Estimated by a model fitted to DFT

silicon, complex of one Li atom in an interstitial position and one Pd atom in place of a host Si atom at nearest-neighbour separation by ML-estimated HSE06 (remark: shallow levels aren't counted) => (0/-1) level measured from the valence band maximum 0.92 eV
alpha-Al2O3, Ca_Al substitution next to lithium substituting for aluminum by ML-estimated HSE06 (remark: shallow levels aren't counted) => location of ε(+1/0) above the valence band edge 0.72 eV